Surrogate-model predictions

{"compound": "α-quartz SiO2", "system": "first-neighbour pair formed by one Be atom in an interstitial position and the P_Si substitutional defect", "method": "surrogate HSE06", "binding energy (Fermi level at the valence band's top) [eV]": -2.08}
{"compound": "β-Ga2O3", "system": "Zn substituting for Ga as a nearest neighbour of Sr at a site normally held by Ga", "method": "ML-estimated HSE06", "remark": "shallow levels aren't counted", "thermodynamic charge transition level (0/-1) from the valence band [eV]": 1.14}
{"compound": "4H-SiC", "system": "La_C bound to a nearest-neighbour C vacancy in the -2 charge state", "method": "ML-r2SCAN", "migration enthalpy [eV]": 4.36}
{"compound": "monoclinic HfO2", "space_group": "P21/c", "system": "Li_i-O_i complex", "method": "ML-predicted HSE06", "remark": "shallow levels aren't counted", "CBM-referenced depth of ε(+1/-1) [eV]": 3.57}
{"compound": "wurtzite AlN", "system": "Fe on Al's site next to P on N's site", "method": "surrogate HSE06", "remark": "shallow levels aren't counted", "ε(+3/+2) − E_V [eV]": 0.32}
{"compound": "silicon", "system": "substitutional P on the Si sublattice paired with interstitial Cr", "method": "surrogate HSE06", "remark": "shallow levels aren't counted", "depth of the +1/0 level below the CBM [eV]": 0.03}
{"compound": "GaSb", "system": "-4 state of Ga-site Hf with an adjacent Ga vacancy, zinc-blende", "method": "ML-r2SCAN", "long-range migration barrier [eV]": 2.08}
{"compound": "rutile GeO2", "system": "complex of Al substituting for Ge and Si on the Ge site", "method": "estimated HSE06", "binding energy (positive if they attract) (Al_Ge(0) + Si_Ge(0) → Al_Ge–Si_Ge(0)) [eV]": 0.14}
{"compound": "θ-Al2O3", "system": "Ca on Al's site next to interstitial Be", "method": "ML-HSE06", "fixed-charge binding energy for Ca_Al(-1) + Be_i(+2) → Ca_Al–Be_i(+1) [eV]": 1.5}
{"compound": "zinc-blende ZnS", "system": "La_int^+3", "method": "ML-r2SCAN", "migration barrier [eV]": 1.47}
{"compound": "tetragonal SrTiO3", "system": "Y on Sr's site next to interstitial Na", "method": "estimated HSE06", "binding energy in the neutral charge state [eV]": -0.1}
{"compound": "wurtzite GaN", "system": "nearest-neighbour pair of Ba occupying one Ga site and the B_Ga substitutional defect", "method": "ML-predicted HSE06", "fixed-charge binding energy (q = +1) [eV]": 1.22}
{"compound": "ZrSiO4", "system": "interstitially diffusing Ge with charge +2, zircon-type", "method": "ML-HSE06", "long-range migration barrier [eV]": 0.67}
{"compound": "zinc-blende GaP", "system": "one Li atom in an interstitial position next to interstitial Li", "method": "ML-predicted HSE06", "binding energy, neutral complex from neutral partners [eV]": -0.13}
{"compound": "hexagonal La2O3", "system": "V_O-Na_i complex", "method": "ML-HSE06", "remark": "shallow levels aren't counted", "+1/-1 charge-state transition energy above the VBM [eV]": 4.77}
{"compound": "MgO", "space_group": "Fm-3m", "system": "Ge_Mg-N_i pair", "method": "ML-estimated HSE06", "remark": "shallow levels aren't counted", "charge transition level (-1/-2) below the conduction band minimum [eV]": 0.02}